# Neural-network predictions for real and hypothetical materials (not simulated directly)

When Pb(111) on NaTaO3(010) (orthorhombic perovskite structure) is calculated with ML-r2SCAN+rVV10 (remark: this method failed a lab check), the work of interfacial separation per unit area is 0.37 J/m^2. When La3Mg2Ga2Bi3Sb in R3m is calculated with ML-r2SCAN+rVV10, the E_f is -0.80 eV atom⁻¹. We ran ML-r2SCAN+rVV10 on amorphous tin silicon calcium oxynitride (Si/(Sn+Si+Ca) = 0.27, Ca/(Sn+Si+Ca) = 0.16, N/(N+O) = 0.4) (remark: a learned potential made the glass) and found that its mass per unit volume is 5.10 g/cm³. We ran ML-r2SCAN+rVV10 on Ag(111)/CuInSe2(101) (remark: this method failed a lab check) and found that its interface separation energy is 1.02 J/m^2. When P and S on each other's sites in P2S3 in P21/c (charge: 0) is calculated with ML-r2SCAN+rVV10, the formation energy of a close antisite pair is 2.53 eV. When TiNbPd intermetallic in P4/nmm is calculated with ML-DFT (r2SCAN), the bulk modulus B_0 is 166 GPa. We ran ML-DFT-PBEsol on the (210) surface of N2TiAl in Fm-3m and found that its surface energy γ is 1.96 J/m^2. We ran an ML model of a dielectric-dependent hybrid + SOC on the AgTaO3/Ba0.5Sr0.5Zr0.25Hf0.75O3 heterojunction on BaSnO3(001) (remark: this method failed a lab check) and found that its valence band lineup (AgTaO3 measured from Ba0.5Sr0.5Zr0.25Hf0.75O3) is 0.93 eV. We ran ML-r2SCAN on a learned potential's paths on Sr migration by the vacancy mechanism in SrFeZn3 in P4/nmm (path: the easiest) and found that its activation energy for migration is 0.84 eV. When monolayer α-In2Se3 (octahedral In down) on PdTe2 is calculated with ML-r2SCAN+rVV10, the work of adhesion W_adh for rigid separation is 0.33 J/m^2. We ran ML-DFT (r2SCAN) on K3MoN3 (potassium molybdenum nitride) in Cmcm and found that its m_h is 3.04 m_e. When the (11-20) surface plane of Ti3WGa2 intermetallic in P-3m1 is calculated with ML-DFT (r2SCAN), the fluorine adsorption energy calculated with the r²SCAN functional is -2.60 eV. When Fm-3m NaCl(100) on P21/c TaON(100), fit 2 is calculated with ML-r2SCAN+rVV10 with HSE06 band edges, the valence band lineup (NaCl measured from TaON) is -1.02 eV. When a-Ge0.27Si0.1Sb0.19Te0.44 is calculated with ML-r2SCAN+D3 (remark: a learned potential made the glass), the ΔE_f is 0.07 eV atom⁻¹. When amorphous Ge32Si39Te29 is calculated with ML-DFT (r2SCAN) (remark: a learned potential made the glass), the static dielectric constant ε_0 is 18.4. When the RhIn/SiGe(110) metal-semiconductor junction is calculated with ML-r2SCAN with HSE06 band edges (remark: this method failed a lab check), the Schottky barrier Φ_n is 0.78 eV. We ran ML-DFT (r2SCAN) on the (100) surface plane of SrSc2Te4 (strontium scandium telluride) in Pnma and found that its r2SCAN E_ad(CH3) is 1.10 eV. When Ag2RhV2S6 (silver rhodium vanadium sulfide) in P-1 is calculated with ML-r2SCAN and PBEsol+U, the static dielectric constant ε_0 is 16.8. When O solute in Ag at 900 K is calculated with ML-DFT (r2SCAN), the segregation free energy at grain boundaries (ΔF_seg) is -0.32 eV. When amorphous Si32Ni41N20H7 at 3.148 g/cm³ is calculated with ML-r2SCAN+rVV10 (remark: a learned potential made the glass), the energy of formation is -0.18 eV atom⁻¹. When Na2Sb4O11 in R-3c is calculated with ML-DFT (r2SCAN), the isotopically pure average lattice thermal conductivity at 300 K (r2SCAN, BTE) is 3.4 W m-1 K-1. We ran ML-HSE06 + SOC on the ZnTe/Cd0.3125Mg0.6875Se0.5Te0.5 heterojunction on GaSb(001) (remark: this method failed a lab check) and found that its conduction band lineup (Cd0.3125Mg0.6875Se0.5Te0.5 measured from ZnTe) is -0.44 eV. When an a-La0.6Ga0.4O1.5 gate dielectric on 4H-SiC is calculated with ML-r2SCAN with hybrid band edges (remark: a learned potential made the glass; this method failed a lab check), the conduction band offset (CBO, La0.6Ga0.4O1.5 relative to 4H-SiC) is 0.11 eV. We ran ML-DFT (r2SCAN) on the (211) surface of AgMg2ScS4 in I-42m and found that its r2SCAN E_ad(NH3) is -1.39 eV.